Surrogate-model predictions (not simulated directly)

We ran ML-HSE06+SOC on the interface of GaAs with In0.375Ga0.625P0.375Sb0.625, (001) orientation, at the in-plane lattice constant of InP (remark: this method failed a lab check) and found that its conduction band lineup (In0.375Ga0.625P0.375Sb0.625 measured from GaAs) is 0.32 eV.
We ran ML-HSE06+SOC on Si0.65625Ge0.3125Sn0.03125/Si0.6875Ge0.28125Sn0.03125 on Si0.5Ge0.5(001) (remark: this method failed a lab check) and found that its conduction band lineup (Si0.6875Ge0.28125Sn0.03125 measured from Si0.65625Ge0.3125Sn0.03125) is -0.02 eV.
We ran ML-HSE06+SOC on GaAs0.4375P0.5625/Ge0.875Sn0.125 on Si0.875Ge0.125(001) (remark: this method failed a lab check) and found that its conduction band lineup (Ge0.875Sn0.125 measured from GaAs0.4375P0.5625) is -0.29 eV.
When the interface of InxAl1−xAs (x = 0.3125) with AlAs1−xSbx (x = 0.3125), (001) orientation, at the in-plane lattice constant of GaAs is calculated with ML-HSE06+SOC (remark: this method failed a lab check), the conduction band lineup (AlAs0.6875Sb0.3125 measured from In0.3125Al0.6875As) is -0.17 eV.
When the interface of GaAs1−xPx (x = 0.25) with In0.125Ga0.875As0.75P0.25, (110) orientation, at the in-plane lattice constant of Ge is calculated with ML-HSE06+SOC (remark: this method failed a lab check), the conduction band lineup (In0.125Ga0.875As0.75P0.25 measured from GaAs0.75P0.25) is -0.09 eV.
When the interface of Al0.0625Ga0.9375As0.1875Sb0.8125 with Al0.5625Ga0.4375As0.6875Sb0.3125, (001) orientation, at the in-plane lattice constant of InP is calculated with ML-HSE06+SOC (remark: this method failed a lab check), the conduction band lineup (Al0.5625Ga0.4375As0.6875Sb0.3125 measured from Al0.0625Ga0.9375As0.1875Sb0.8125) is 0.12 eV.
When the interface of CdS1−xTex (x = 0.3125) with In0.125Al0.0625Ga0.8125As0.0625Sb0.9375, (110) orientation, at the in-plane lattice constant of In0.8125Al0.1875P is calculated with ML-HSE06+SOC (remark: this method failed a lab check), the conduction band lineup (In0.125Al0.0625Ga0.8125As0.0625Sb0.9375 measured from CdS0.6875Te0.3125) is 0.47 eV.
We ran ML-HSE06+SOC on the interface of GaAs1−xPx (x = 0.25) with InxAl1−xP (x = 0.5625), (001) orientation, at the in-plane lattice constant of In0.5625Al0.4375P (remark: this method failed a lab check) and found that its conduction band lineup (In0.5625Al0.4375P measured from GaAs0.75P0.25) is 0.15 eV.
We ran ML-HSE06+SOC on the interface of AlxGa1−xN (x = 0.9375) with In0.1875Al0.25Ga0.5625N, (0001) orientation, at the in-plane lattice constant of GaN (remark: this method failed a lab check) and found that its conduction band lineup (In0.1875Al0.25Ga0.5625N measured from Al0.9375Ga0.0625N) is -1.45 eV.
We ran ML-HSE06+SOC on the interface of In0.8125Al0.125Ga0.0625As with InxGa1−xP (x = 0.9375), (001) orientation, at the in-plane lattice constant of InP (remark: this method failed a lab check) and found that its conduction band lineup (In0.9375Ga0.0625P measured from In0.8125Al0.125Ga0.0625As) is 0.29 eV.
We ran ML-HSE06+SOC on the interface of InxGa1−xAs (x = 0.5625) with HgxMg1−xS (x = 0.3125), (001) orientation, at the in-plane lattice constant of InP (remark: this method failed a lab check) and found that its conduction band lineup (Hg0.3125Mg0.6875S measured from In0.5625Ga0.4375As) is 0.37 eV.
We ran ML-HSE06+SOC on the interface of In0.875Al0.125As0.3125P0.6875 with AlAs1−xSbx (x = 0.0625), (001) orientation, at the in-plane lattice constant of InAs (remark: this method failed a lab check) and found that its conduction band lineup (AlAs0.9375Sb0.0625 measured from In0.875Al0.125As0.3125P0.6875) is 0.36 eV.
We ran ML-HSE06+SOC on the interface of Al0.1875Ga0.8125As0.625P0.375 with GaAs1−xPx (x = 0.9375), (001) orientation, at the in-plane lattice constant of AlAs0.4375P0.5625 (remark: this method failed a lab check) and found that its conduction band lineup (GaAs0.0625P0.9375 measured from Al0.1875Ga0.8125As0.625P0.375) is -0.18 eV.
We ran ML-HSE06+SOC on the interface of ZnxCd1−xS (x = 0.5) with Al0.4375Ga0.5625As0.5Sb0.5, (110) orientation, at the in-plane lattice constant of MgS (remark: this method failed a lab check) and found that its conduction band lineup (Al0.4375Ga0.5625As0.5Sb0.5 measured from Zn0.5Cd0.5S) is 0.49 eV.
We ran ML-HSE06+SOC on the interface of GaAs1−xSbx (x = 0.5) with In0.4375Ga0.5625As0.375Sb0.625, (001) orientation, at the in-plane lattice constant of GaAs (remark: this method failed a lab check) and found that its conduction band lineup (In0.4375Ga0.5625As0.375Sb0.625 measured from GaAs0.5Sb0.5) is -0.30 eV.
When the interface of In0.5Al0.1875Ga0.3125As with InAs1−xSbx (x = 0.0625), (001) orientation, at the in-plane lattice constant of InP is calculated with ML-HSE06+SOC (remark: this method failed a lab check), the conduction band lineup (InAs0.9375Sb0.0625 measured from In0.5Al0.1875Ga0.3125As) is -0.36 eV.